Estimates, from a fitted model

Columns: ML-estimated lattice constant c [nm]; ML-estimated thermal conductivity [W/(m K)]; ML-estimated average volume per atom [Å³]; ML-estimated thermal expansion coefficient [10⁻⁶/K]; ML-estimated Debye θ [K]
Ca3Fe5Nd3O15 (#186), 1.05 3.90 12.08 10.9 480
MgMo3O8Zn (#186), 1.03 4.45 10.86 7.8 510
Cd6Ga43Ta4 (#193), 0.86 15.5 18.53 17.5 240
ZrZnHg2 (P4/mmm), 0.57 28.0 19.46 16.6 200
ZnMo6O13 (R-3), 1.06 5.1 11.13 6.4 490
Sr2Cu2B(SO)2 (I4/mmm), 1.86 2.08 15.78 13.7 300
As2NiTm (#129), 0.91 10.7 17.53 13.7 270
CaMn2Zn10 (P42/nnm), 0.57 17.3 15.96 18.4 340
Li2MgO12V4 (#125), 0.73 2.43 12.69 10.7 450
Gd2MnPbS5 (#140), 1.27 0.86 22.5 13.2 240
DyPdMg (P-62m), 0.394 14.3 21.5 15.4 210
BCo3CuTb (#191), 0.55 19.1 12.69 10.6 410
La3CoAlTe7 (P63), 0.64 0.80 30.7 12.3 190
H6KS2Se14V3 (#166), 1.24 1.04 20.7 23.5 190
F4Ge5H8 (#82), 0.79 2.28 13.73 26.4 200
Sn0.92Pt0.08O (P4/nmm), 0.77 3.36 18.00 13.7 290
CCr2Ga2 (#194), 1.42 8.0 12.44 12.5 450
Cl12NiZr7 (#148), 1.68 1.77 23.2 17.9 260
Ba2F16O9S3 (#194), 0.99 0.94 15.65 31.2 190
Ca2Mn3Cu9P7 (P-6), 0.389 2.12 14.52 16.2 320
Al3CaN4Na (#88), 1.00 4.58 12.03 9.2 680
SeSi3 (#139), 1.19 11.7 20.8 8.2 340
Co1.9Bi0.1O3 (#167), 1.60 9.9 9.19 9.1 570
La2NiIn8 (P4/mmm), 1.16 33.4 24.5 16.6 210
Mn0.95Fe0.05CoGe (#194), 0.57 6.0 12.81 14.4 380
Ce2HgKS5 (#140), 1.41 0.90 25.6 15.6 220
Ca0.3La1.25Sr0.116Ba1.334Cu3O6.4 (#123), 1.05 2.60 13.97 14.9 390
Na4MnS6As3N (R3), 1.06 1.11 21.7 21.2 240
Dy2Yb2Pb (P4/mbm), 0.53 5.3 30.6 15.2 160
Ca2FeLuO3V (#129), 1.08 2.97 14.17 12.6 390
EuFe2Sb2 (#139), 1.12 2.50 22.0 17.6 200